Approximate values from a learned model for materials that may not exist (not simulated directly).

According to ML-r²SCAN, Sn and Sc on each other's sites in Eu3Sc6Si4Sn2 (P4/nmm, No. 129) (charge: 0) has a total energy change on exchanging the positions of two nearby atoms of 2.35 eV.
According to ML-r²SCAN, Ni and Ir on each other's sites in Ni4IrO6 (R-3c) (charge: 0) has a total energy change on exchanging the positions of two nearby atoms of 1.32 eV.
According to ML-r²SCAN, Ca and Au on each other's sites in Ca2AgAu7 (Pbcm) (charge: 0) has a total energy change on exchanging the positions of two nearby atoms of 1.48 eV.
At the ML-r²SCAN level, Al and Ge on each other's sites in Ca3Al2Ge4 (C2/m, No. 12) (charge: 0) shows a total energy change on exchanging the positions of two nearby atoms of 1.11 eV.
At the ML-r²SCAN level, V and Ni on each other's sites in triclinic nickel(II) metavanadate (charge: 0) shows a total energy change on exchanging the positions of two nearby atoms of 2.06 eV.
According to ML-r²SCAN, Pd and Ga on each other's sites in V12PdGa3 (Pmmm, No. 47) (charge: 0) has a total energy change on exchanging the positions of two nearby atoms of 0.19 eV.
At the ML-r²SCAN level, Ta and Bi on each other's sites in BaBiTaO6 (P-31c, No. 163) (charge: 0) shows a total energy change on exchanging the positions of two nearby atoms of 0.14 eV.
At the ML-r²SCAN+rVV10 level, Ni and As on each other's sites in Li3Sc5Ni2Te22As4 (P-6m2) (charge: 0) shows a total energy change on exchanging the positions of two nearby atoms of 1.39 eV.
At the ML-r²SCAN level, Mn and Hf on each other's sites in Hf4Mn2B (Fd-3m, No. 227) (charge: 0) shows a total energy change on exchanging the positions of two nearby atoms of 1.20 eV.
According to ML-r²SCAN+rVV10, Si and Se on each other's sites in Sc2SiSe (P4/mmm, No. 123) (charge: 0) has a total energy change on exchanging the positions of two nearby atoms of 0.67 eV.
According to ML-r²SCAN, Ag and Sc on each other's sites in AgScS2 (Pna2_1, No. 33) (charge: 0) has a total energy change on exchanging the positions of two nearby atoms of 1.08 eV.
According to ML-r²SCAN, Mg and Pb on each other's sites in YPrMgPb (F-43m, No. 216) (charge: 0) has a total energy change on exchanging the positions of two nearby atoms of -0.07 eV.
At the ML-r²SCAN level, N and H on each other's sites in C15H14N2O2 (P-1, No. 2) (charge: 0) shows a total energy change on exchanging the positions of two nearby atoms of 0.45 eV.
At the ML-r²SCAN+rVV10 level, Zn and Hg on each other's sites in ordered Hg0.25Zn0.75Se (P-43m, No. 215) (charge: 0) shows a total energy change on exchanging the positions of two nearby atoms of -0.05 eV.
At the ML-r²SCAN level, Ca and Ta on each other's sites in Ca2Ta2O7 (Fd-3m) (charge: 0) shows a total energy change on exchanging the positions of two nearby atoms of 1.35 eV.
According to ML-r²SCAN, Ta and Ag on each other's sites in TaAgAl (P2_1/m, No. 11) (charge: 0) has a total energy change on exchanging the positions of two nearby atoms of 1.49 eV.
At the ML-r²SCAN level, Zn and Sr on each other's sites in SrZn3 (Pm-3m, No. 221) (charge: 0) shows a total energy change on exchanging the positions of two nearby atoms of 1.73 eV.
At the ML-r²SCAN level, Nb and S on each other's sites in HfNb3CuS8 (P3m1) (charge: 0) shows a total energy change on exchanging the positions of two nearby atoms of 6.81 eV.
At the ML-r²SCAN level, Ru and Zn on each other's sites in RuZn (P2_13, No. 198) (charge: 0) shows a total energy change on exchanging the positions of two nearby atoms of 0.49 eV.
At the ML-r²SCAN level, Ag and Rb on each other's sites in Rb5Ag42 (P-3, No. 147) (charge: 0) shows a total energy change on exchanging the positions of two nearby atoms of 1.70 eV.
According to ML-r²SCAN+U, Cr and As on each other's sites in CrAsO4 (Cmmm) (charge: 0) has a total energy change on exchanging the positions of two nearby atoms of 0.60 eV.
At the ML-r²SCAN level, Co and Si on each other's sites in LaCo9Si4 (I4/mcm) (charge: 0) shows a total energy change on exchanging the positions of two nearby atoms of 0.90 eV.
According to ML-r²SCAN, Rb and Ba on each other's sites in Rb2Ba2SbP (P-6m2) (charge: 0) has a total energy change on exchanging the positions of two nearby atoms of 0.18 eV.
According to ML-r²SCAN, B and Be on each other's sites in Zr4Sc4Be2Ge7B7 (Cm, No. 8) (charge: 0) has a total energy change on exchanging the positions of two nearby atoms of 1.27 eV.
According to ML-r²SCAN, Al and Be on each other's sites in Be2Al3 (P4_132, No. 213) (charge: 0) has a total energy change on exchanging the positions of two nearby atoms of 0.31 eV.
At the ML-r²SCAN level, Re and Si on each other's sites in Re10Si6MoPtRh6 (P-1, No. 2) (charge: 0) shows a total energy change on exchanging the positions of two nearby atoms of 1.30 eV.
At the ML-r²SCAN+rVV10 level, Cd and Zn on each other's sites in ordered Cd0.75Zn0.25Te (P-43m, No. 215) (charge: 0) shows a total energy change on exchanging the positions of two nearby atoms of -0.05 eV.
According to ML-r²SCAN, Ca and Si on each other's sites in tricalcium disilicate (Ima2, No. 46) (charge: 0) has a total energy change on exchanging the positions of two nearby atoms of 4.39 eV.
At the ML-r²SCAN level, Ga and Ge on each other's sites in GaGeP3 (Pnma, No. 62) (charge: 0) shows a total energy change on exchanging the positions of two nearby atoms of 0.69 eV.
According to ML-r²SCAN, Mg and Cu on each other's sites in MgCu2Ge (Cmcm, No. 63) (charge: 0) has a total energy change on exchanging the positions of two nearby atoms of 0.83 eV.
At the ML-r²SCAN level, Cr and Mn on each other's sites in CrMnB3 (Cmcm, No. 63) (charge: 0) shows a total energy change on exchanging the positions of two nearby atoms of 0.50 eV.
At the ML-r²SCAN+rVV10 level, Mg and Hg on each other's sites in ordered Mg0.25Hg0.75S (P-4m2, No. 115) (charge: 0) shows a total energy change on exchanging the positions of two nearby atoms of -0.06 eV.